Surrogate-model predictions for possibly hypothetical materials

Pd5Tl (Pmm2) by ML-r2SCAN => density 13 g/cm³
Pd7Al (Fm-3m) by ML-r2SCAN => density 11 g/cm³
DyCu4Al7O16 (P2/m) by ML-r2SCAN+U => density 5.2 g/cm³
ThMo2O6 (P-31m) by ML-r2SCAN => density 7.2 g/cm³